Estimates, from a fitted model

Columns: ML-estimated modulus of compression [GPa]; ML-estimated volume per atom [Å³]; ML-estimated heat of formation [eV/at.]; ML-estimated Debye temperature [kelvin]
Gd$_2$CdGe$_2$ | 77 22.8 -0.76 270
cubic Tl$_{1.9}$Cd$_{0.1}$Mn$_2$O$_7$ [#227] | 205 11.15 -1.46 380
Ca$_2$S$_3$ | 53 22.8 -1.88 360
hexagonal CuTiHfSi [#194] | 135 15.80 -0.60 360
Pb$_2$Cu$_3$KO$_6$ | 56 15.22 -1.04 250
Co$_{0.9}$Ni$_{0.1}$ | 182 11.19 -0.02 450
Co$_2$NaAs$_2$ | 50 16.61 -0.36 250
VRuMnAl | 195 13.18 -0.43 500
Fe$_{2.925}$Ca$_{0.081}$Mg$_{0.069}$Al$_{1.9}$Si$_{2.85}$Ge$_{0.15}$O$_{12}$ | 178 9.61 -2.73 710
Sr$_2$BaAl$_2$O$_6$ | 103 14.61 -3.35 420
cubic BiS [#225] | 51 26.0 -0.28 160
CuRbS | 23.5 27.3 -0.88 200
FeIn$_5$Ce | 74 23.0 -0.29 220
CsCS$_{0.85}$O$_{0.15}$N | 13.1 25.9 -0.57 130
Ni$_3$I | 75 15.73 -0.09 230
In$_4$SiC$_4$ | 104 16.25 0.40 340
orthorhombic LaHO$_2$ [#31] | 78 12.95 -2.80 340
Fe$_{23}$K$_4$ | 83 15.16 0.11 320
Sm$_2$SrB$_2$O$_7$ | 122 12.51 -3.40 440
Cr2GeO4 | 133 11.15 -2.06 500
Sr(PS3)2 | 27.9 23.7 -0.85 240
Ba2SrO3 | 79 19.73 -2.92 320
TiGd$_8$Te$_6$O$_{26}$ | 92 14.69 -2.68 330
Mo$_2$NiC | 289 11.73 -0.12 470